Crystal; Symmetry; Theory; Result
Co4Mn9O26; P321; ML-r2SCAN meta-GGA; bulk modulus B0 123 GPa
iron copper antimonide Fe₇Cu₂₄Sb; Pm3̄m, cubic; ML-r2SCAN meta-GGA; formation enthalpy 0.10 eV per atom
Al2Ga4CuGePd9; P2/m; ML-r2SCAN meta-GGA; electron-phonon resistivity at 300 K 15.5 μΩ·cm
calcium lanthanum carbide CaLa₃C; P2₁/c, monoclinic; ML-r2SCAN meta-GGA; plasma frequency ωp 1.52 eV